Surrogate-model predictions

monoclinic HfO2 (P21/c), F on O's site next to Mo on Hf's site by ML-estimated HSE (remark: shallow levels aren't counted) -> transition level above valence band (+3/+2) 2.28 eV
MgO (Fm-3m), Hf on Mg's site next to interstitial Na by estimated HSE (remark: shallow levels aren't counted) -> transition level above valence band (+2/+1) 5.17 eV
monoclinic ZrO$_2$ (P2$_1$/c), zirconium-site indium complexed with oxygen-site arsenic by surrogate HSE (remark: shallow levels aren't counted) -> transition level above valence band (+2/+1) 2.45 eV
zinc-blende Si$_{0.5}$Ge$_{0.5}$, germanium-site phosphorus complexed with germanium-site boron, long-range-ordered alloy by ML-estimated HSE -> binding energy (positive if they attract) (B_Ge(-1) + P_Ge(+1) → B_Ge–P_Ge(0)) 0.2 eV
h-BN (P63/mmc), B on N's site next to La on B's site by ML-HSE (remark: shallow levels aren't counted) -> transition level above valence band (+4/+3) 0.06 eV
diamond cubic Si (Fd-3m), Pt on Si's site next to interstitial Co by ML-predicted HSE (remark: shallow levels aren't counted) -> transition level above valence band (0/-1) 0.86 eV
wurtzite BeO (P6$_3$mc), migration of the chromium interstitial, q=+1 by estimated HSE -> migration barrier 1.47 eV
β-Si$_3$N$_4$ (P6$_3$/m), antisite nitrogen on the silicon sublattice complexed with silicon-site magnesium by ML-predicted HSE -> binding energy (positive if they attract) (Mg_Si(0) + N_Si(+2) → Mg_Si–N_Si(+2)) 1.88 eV
2H-MoS$_2$, carbon interstitial complexed with molybdenum-site indium by ML-estimated HSE -> binding energy (positive if they attract) (Fermi level at mid-gap) 1.57 eV
α-quartz SiO$_2$, potassium interstitial complexed with silicon-site rhenium by ML-estimated HSE (remark: shallow levels aren't counted) -> transition level above valence band (+3/+2) 1.31 eV
wurtzite AlN (P63mc), As on N's site next to Mg on Al's site by ML-predicted HSE -> binding energy (positive if they attract) (Fermi level at the conduction band's bottom) -0.12 eV
Ga1 In1 O4 Zn1 (P2/m), manganese interstitial complexed with zinc-site hafnium, long-range-ordered alloy by ML-HSE (remark: shallow levels aren't counted) -> transition level above valence band (+5/+4) 0.65 eV
zinc-blende CdTe, tellurium-site fluorine complexed with cadmium-site aluminum by surrogate HSE -> binding energy (positive if they attract) (between neutral defects) 0.72 eV
zinc-blende GaSb (F$\bar{4}$3m), antimony-site silicon complexed with gallium-site lithium by ML-HSE -> binding energy (positive if they attract) (Li_Ga(-2) + Si_Sb(-1) → Li_Ga–Si_Sb(-3)) -0.62 eV
diamond-cubic Ge (Fd$\bar{3}$m), potassium interstitial complexed with a substitutional silicon dopant by ML-predicted HSE -> binding energy (positive if they attract) (Si_Ge(0) + K_i(+1) → Si_Ge–K_i(+1)) 0.03 eV
zinc-blende BAs (F$\bar{4}$3m), migration of the germanium interstitial, q=+1 by ML-predicted r²SCAN -> migration barrier 1.73 eV